Within ML-r2SCAN, Fe₉SiPd₃Ru₃ (F4̄3m, no. 216) (remark: without LO-TO splitting) is found to have a highest Γ-point phonon frequency of 337 cm^-1.
Within ML-r2SCAN, the (111) surface of Sc4IrIn3 (Im-3m) is found to have an E_surf of 1.23 J/m2.
Within ML-r2SCAN+rVV10 on a learned potential's paths, S migration by the interstitial mechanism in CdGaAsS (R3m) (path: the easiest) is found to have a migration energy barrier of 0.51 eV.
the LaAlO₃/NaSbO₃ heterojunction, strained to NaNbO₃ (001) was studied in an ML model of a dielectric-dependent hybrid+SOC (remark: this method failed a lab check), where its conduction band lineup (NaSbO₃ measured from LaAlO₃) equals -2.73 eV.